BaAl4O7 (Pnma), Pd-on-Al substitution (PdAl) by ML-r2SCAN with HSE06 band edges (remark: further charges may be stable) -> E(0/-) - E_VBM 3.08 eV